Estimates for ideal, clean interfaces

formula & theory & remark & work of interfacial separation [J m-2] \\
\hline
Pm-3m VIr3(110) on Fm-3m YB12(110) & estimated r2SCAN+rVV10 & - & 4.8 \\
PtSi (011) (Pnma)/SrGeO3 (11-1) (C2/c) & estimated r2SCAN+rVV10 & this method failed a lab check: work of separation & 0.8 \\
Cu3Au (111) (Pm-3m)/GeO2 (101) (P42/mnm) & estimated r2SCAN+rVV10 & this method failed a lab check: work of separation & 1.3 \\
Pm-3m TmAu(110) on Pnma TlAgTe(001) & estimated r2SCAN+rVV10 & this method failed a lab check: work of separation & 1.6 \\